Estimates for ideal, clean interfaces

Compound, Theory, Remark, Work per unit area to separate the interface into two free surfaces [J/m²]
fluorite CaF2 (110) deposited on tetragonal CdZnTe2 (100) [zincblende (110)], surrogate r²SCAN+rVV10, -, 0.27
hexagonal Pt2B (0001) deposited on hexagonal V2AlC (0001), surrogate r²SCAN+rVV10, -, 5.59
L12 VRh3 (100) deposited on tetragonal ZnGeAs2 (100), surrogate r²SCAN+rVV10, this method failed a lab check: work of separation, 3.11
rhombohedral Pd20Te7 (11-20) deposited on tetragonal NbAs (103), surrogate r²SCAN+rVV10, -, 2.03
tetragonal Mo5Si3 (110) deposited on cubic ScPt3 (111), surrogate r²SCAN+rVV10, -, 4.08
monoclinic Cu2SiSe3 (010) deposited on monoclinic In6S7 (101), surrogate r²SCAN+rVV10, -, 0.44
cubic Ag2O (110) deposited on cubic PbTe (100), surrogate r²SCAN+rVV10, -, 1.09
Pmn21 WTe2(001) on C2/m CoGe(110), surrogate r²SCAN+rVV10, -, 1.12
P-6m2 NbN(10-10) on Fm-3m Li2S(110), surrogate r²SCAN+rVV10, this method failed a lab check: work of separation, 0.71
monoclinic Pd5B2 (100) deposited on hexagonal Hf (10-11), surrogate r²SCAN+rVV10, -, 4.27
tetragonal La2O2Te (102) deposited on orthorhombic CsPbBr3 (010), surrogate r²SCAN+rVV10, -, 0.79
rock-salt HoS (100) deposited on tetragonal AlInAs2 (001) [zincblende (100)], surrogate r²SCAN+rVV10, this method failed a lab check: work of separation, 0.98
hcp Lu (10-11) deposited on monoclinic Co2Al9 (101), surrogate r²SCAN+rVV10, -, 3.5
cubic CoGa (110) deposited on orthorhombic AlGaN2 (100) [wurtzite (11-20)], surrogate r²SCAN+rVV10, this method failed a lab check: work of separation, 1.5
rhombohedral MoB2 (10-14) deposited on orthorhombic CaH2 (011), surrogate r²SCAN+rVV10, this method failed a lab check: work of separation, 1.73
tetragonal SrHCl (001) deposited on tetragonal AlInP2 (001) [zincblende (100)], surrogate r²SCAN+rVV10, -, 0.52